Surrogate-model predictions

Q: What does estimated HSE06 give for a complex of B at the Hf position and a Fe interstitial in HfZrO$_{4}$ (Pc, No. 7) (chemically ordered alloy) (remark: shallow levels aren't counted)?
A: The trap level E$_{t}$ − E$_{v}$ (+2/+1) is 2.25 eV.

Task: estimate the ML-predicted HSE06 result for a complex of Nb at the Hf position and a Li interstitial in m-HfO$_{2}$.
Answer: E$_{b}$ (energy released on pairing) for neutral defects 1.45 eV

Q: What does ML-estimated HSE06 give for a complex of K at the Ga position and a N vacancy defect in wurtzite GaN (P6$_{3}$mc, No. 186)?
A: The E$_{b}$ (energy released on pairing) for K$_{\mathrm{Ga}}^{0}$ + Vac$_{\mathrm{N}}^{+3}$ ⇌ (K$_{\mathrm{Ga}}$-Vac$_{\mathrm{N}}$)$^{+3}$ is 2.72 eV.

Task: estimate the ML-r2SCAN result for Zr migration by the interstitial mechanism in ZnS (F-43m) (zinc-blende, charge +4).
Answer: migration barrier 1.95 eV

Task: estimate the estimated HSE06 result for a complex of O at the C position and Ru at the Si position in 4H-SiC (remark: shallow levels aren't counted).
Answer: trap level E$_{t}$ − E$_{v}$ (+2/+1) 1.03 eV

Task: estimate the estimated r2SCAN result for Pt migration by the interstitial mechanism in YF3 (Pnma) (orthorhombic, charge +2).
Answer: migration barrier 1.94 eV

Task: estimate the ML-predicted HSE06 result for a complex of As at the In position and Mn at the In position in zincblende InP (remark: shallow levels aren't counted).
Answer: trap level E$_{t}$ − E$_{v}$ (+1/0) 0.83 eV

Task: estimate the surrogate HSE06 result for C migration by the interstitial mechanism in Cu2O (Pn-3m) (cuprite, charge +4).
Answer: migration barrier 1.17 eV

Q: What does ML-predicted HSE06 give for a complex of K at the La position and Mg at the La position in rhombohedral LaAlO$_{3}$ (remark: shallow levels aren't counted)?
A: The trap level E$_{t}$ − E$_{v}$ (0/-1) is 0.52 eV.

Task: estimate the ML-HSE06 result for a complex of C at the Si position and Mn at the Si position in β-Si$_{3}$N$_{4}$.
Answer: E$_{b}$ (energy released on pairing) for C$_{\mathrm{Si}}^{-1}$ + Mn$_{\mathrm{Si}}^{-2}$ ⇌ (C$_{\mathrm{Si}}$-Mn$_{\mathrm{Si}}$)$^{-3}$ 0.13 eV

Q: What does ML-predicted HSE06 give for a complex of Ti at the Mg position and Y at the Mg position in rocksalt MgO?
A: The E$_{b}$ (energy released on pairing) for Ti$_{\mathrm{Mg}}^{0}$ + Y$_{\mathrm{Mg}}^{0}$ + e⁻ ⇌ (Ti$_{\mathrm{Mg}}$-Y$_{\mathrm{Mg}}$)$^{-1}$ is 0.6 eV.

Q: What does ML-estimated HSE06 give for Zr on Zn's site next to a vacancy of Zn in wurtzite ZnO (P63mc)?
A: The E$_{b}$ (energy released on pairing) for neutral defects is 5.47 eV.

Q: What does surrogate HSE06 give for interstitial K next to interstitial Li in zinc-blende GaAs (F-43m)?
A: The E$_{b}$ (energy released on pairing) for K$_{\mathrm{i}}^{+1}$ + Li$_{\mathrm{i}}^{+1}$ + 2 e⁻ ⇌ (K$_{\mathrm{i}}$-Li$_{\mathrm{i}}$)$^{0}$ is -0.07 eV.

Q: What does ML-estimated r2SCAN give for Ni migration by the interstitial mechanism in SiGe (F-43m) (ordered zinc-blende, charge +1)?
A: The migration barrier is 0.27 eV.

Task: estimate the surrogate HSE06 result for F on S's site next to O on S's site in 2H-WS2 (P63/mmc).
Answer: E$_{b}$ (energy released on pairing) for neutral defects 0.33 eV

Q: What does surrogate r2SCAN give for Vac$_{\mathrm{O}}$-mediated C$_{\mathrm{O}}$ diffusion in bixbyite In$_{2}$O$_{3}$ (neutral charge state)?
A: The migration barrier is 1.99 eV.

Task: estimate the surrogate HSE06 result for a complex of Cu at the Mo position and Ge at the Mo position in molybdenite (MoS$_{2}$) (P6$_{3}$/mmc, No. 194) (remark: shallow levels aren't counted).
Answer: trap level E$_{t}$ − E$_{v}$ (0/-1) 0.19 eV

Task: estimate the estimated HSE06 result for a complex of Si at the In position and Y at the Zn position in InGaZnO$_{4}$ (P2/m, No. 10) (chemically ordered alloy).
Answer: E$_{b}$ (energy released on pairing) for Si$_{\mathrm{In}}^{+1}$ + Y$_{\mathrm{Zn}}^{+1}$ ⇌ (Si$_{\mathrm{In}}$-Y$_{\mathrm{Zn}}$)$^{+2}$ -0.02 eV

Q: What does ML-estimated HSE06 give for a complex of Sc at the Ge position and a Ge vacancy defect in alpha-quartz GeO$_{2}$ (P3$_{1}$21, No. 152)?
A: The E$_{b}$ (energy released on pairing) for Sc$_{\mathrm{Ge}}^{+1}$ + Vac$_{\mathrm{Ge}}^{0}$ ⇌ (Sc$_{\mathrm{Ge}}$-Vac$_{\mathrm{Ge}}$)$^{+1}$ is 2.99 eV.

Q: What does ML-estimated HSE06 give for a complex of Hf at the B position and an As vacancy defect in cubic BAs (F$\bar{4}$3m, No. 216)?
A: The E$_{b}$ (energy released on pairing) for Hf$_{\mathrm{B}}^{+1}$ + Vac$_{\mathrm{As}}^{-1}$ ⇌ (Hf$_{\mathrm{B}}$-Vac$_{\mathrm{As}}$)$^{0}$ is 2.42 eV.

Q: What does estimated HSE06 give for interstitial Fe diffusion in wurtzite AlN (1+ charge state)?
A: The migration barrier is 1.24 eV.

Task: estimate the estimated HSE06 result for interstitial Be next to interstitial Li in BN (F-43m) (remark: shallow levels aren't counted).
Answer: trap level E$_{t}$ − E$_{v}$ (+3/+1) 2.92 eV

Task: estimate the estimated r2SCAN result for Vac$_{\mathrm{Si}}$-mediated F$_{\mathrm{Si}}$ diffusion in diamond-cubic Si (1- charge state).
Answer: migration barrier 1.85 eV

Task: estimate the ML-HSE06 result for a complex of Cu at the Be position and P at the O position in bromellite (BeO).
Answer: E$_{b}$ (energy released on pairing) for Cu$_{\mathrm{Be}}^{+1}$ + P$_{\mathrm{O}}^{+3}$ ⇌ (Cu$_{\mathrm{Be}}$-P$_{\mathrm{O}}$)$^{+4}$ 2.13 eV

Task: estimate the ML-HSE06 result for a complex of N at the O position and Sr at the Si position in low quartz (SiO$_{2}$) (remark: shallow levels aren't counted).
Answer: trap level E$_{t}$ − E$_{v}$ (-2/-3) 5.77 eV

Q: What does estimated HSE06 give for a complex of As at the Ti position and Ca at the Ti position in anatase (TiO$_{2}$) (remark: shallow levels aren't counted)?
A: The trap level E$_{t}$ − E$_{v}$ (+1/-1) is 1.24 eV.

Task: estimate the estimated HSE06 result for a complex of Br at the O position and C at the O position in corundum (Al$_{2}$O$_{3}$).
Answer: E$_{b}$ (energy released on pairing) for Br$_{\mathrm{O}}^{-1}$ + C$_{\mathrm{O}}^{-2}$ ⇌ (Br$_{\mathrm{O}}$-C$_{\mathrm{O}}$)$^{-3}$ 0.67 eV

Q: What does estimated HSE06 give for a complex of Mg at the Sr position and a Be interstitial in antiferrodistortive SrTiO$_{3}$?
A: The E$_{b}$ (energy released on pairing) for Fermi level in the middle of the gap is 0.35 eV.

Task: estimate the estimated HSE06 result for a complex of O at the P position and a Mn interstitial in cubic GaP.
Answer: E$_{b}$ (energy released on pairing) for Fermi level in the middle of the gap 0.91 eV

Q: What does ML-predicted HSE06 give for a complex of Ge at the La position and Ni at the La position in hexagonal La$_{2}$O$_{3}$ (P$\bar{3}$m1, No. 164)?
A: The E$_{b}$ (energy released on pairing) for Ge$_{\mathrm{La}}^{-3}$ + Ni$_{\mathrm{La}}^{-3}$ ⇌ (Ge$_{\mathrm{La}}$-Ni$_{\mathrm{La}}$)$^{-6}$ is -0.21 eV.

Q: What does ML-predicted HSE06 give for a complex of Ca at the Ga position and a N interstitial in β-Ga$_{2}$O$_{3}$?
A: The E$_{b}$ (energy released on pairing) for Ca$_{\mathrm{Ga}}^{-1}$ + N$_{\mathrm{i}}^{-1}$ ⇌ (Ca$_{\mathrm{Ga}}$-N$_{\mathrm{i}}$)$^{-2}$ is -0.1 eV.

Task: estimate the estimated HSE06 result for a complex of Co on a lattice site and a H interstitial in C (Fd$\bar{3}$m, No. 227).
Answer: E$_{b}$ (energy released on pairing) for neutral defects 2.12 eV